Estimates, from a fitted model

# ML-estimated work function [eV]; ML-estimated formation energy [eV/atom]
Br1.5Ca0.97Cl1.5CsTm0.03, 3.9 -2.50
CuBi(AsSe3)2, 5.3 -0.19
HMn2O4, 5.7 -1.76
Pb0.97Au0.03, 4.1 -0.01
Pm0.4Ag0.6, 3.4 -0.32
La0.24Sr0.76B6, 2.6 -0.45
PdZnO2, 5.3 -1.16
Sn0.9824Te0.92Se0.08, 4.7 -0.31
As3Pd2Rh, 4.9 -0.48
Mn(TeO3)2, 5.6 -1.44
CrPSe4, 4.9 -0.40
CuCaSeF, 4.7 -2.21
Pd2P, 4.7 -0.52
Zr3Ge, 3.6 -0.62
RuNa2Cl6, 5.6 -1.35
Ni3Te4, 4.9 -0.25